Estimates only: a machine-learned model predicted what each named method would give, and no value below is a calculation or measurement. Some random noise has been added.

As for Sr substituting for Ge and substitutional Mg side by side in Ge (Fd-3m), the pair binding strength (energy by which the neutral pair lies below its separate neutral constituents) with estimated HSE06 comes out at 2.34 eV.
The table lists the estimated HSE06 complex binding energy (sum of the two neutral formation energies minus that of the neutral pair) for the first-neighbour pair formed by the B-on-Si substitution and O at an interstitial site in SiGe, ordered as zinc blende (the real alloy is random) as 0.6 eV.
The pair binding strength (energy by which the neutral pair lies below its separate neutral constituents) obtained with estimated HSE06 for one Pt atom in place of a host Si atom and the Pt-on-Si substitution on neighbouring sites in Si is 0.6 eV.
For the Si2V cluster in germanium with a single Nb interstitial attached (remark: all defects neutral), the estimated HSE06 stepwise interstitial binding energy is 3.3 eV.
The estimated HSE06 data give the defect-pair binding energy (all species neutral, positive for attraction) for the Na-on-Ge substitution as a nearest neighbour of the Hf-on-Si substitution in SiGe (F-43m) as 2.68 eV.
Within estimated HSE06, the interstitial detachment energy (cost of moving the added interstitial far from the cluster, all species neutral) for the defect in germanium made by adding one Hf atom in an interstitial position to a vacant site bordered by one Se in substitutional positions comes to 3.0 eV.
At the estimated HSE06 level, the interstitial binding energy (relative to the existing neutral cluster and a distant neutral interstitial, positive if bound) for the Sn3V complex in Ge (Fd-3m) after capturing an interstitial Na atom is 1.3 eV.
The value we adopt for the estimated HSE06 defect-defect binding energy of a defect pair in SiGe with Sb at a site normally held by Ge next to one Sr atom in place of a host Si atom (remark: all defects neutral) is 1.8 eV.
The estimated HSE06 result for the total binding energy (fully separated minus clustered, neutral charge states throughout) of the vacancy-dopant cluster SeMgV in silicon is 5.2 eV.
Checked the estimated HSE06 neutral binding energy (referenced to the two isolated neutral defects, positive if pairing is favoured) for a single B interstitial and an interstitial Na atom side by side in Si (Fd-3m) and got 1.7 eV.
The pair binding strength (energy by which the neutral pair lies below its separate neutral constituents) obtained with estimated HSE06 for substitutional Cl on the Si site in the first coordination shell of the Na interstitial in Si (Fd-3m) is about 1.8 eV.
Checked the estimated HSE06 defect-pair binding energy for Zr substituting for Si and H at a site normally held by Si on neighbouring sites in SiGe, ordered as zinc blende (the real alloy is random) (remark: all defects neutral) and got about 2.0 eV.
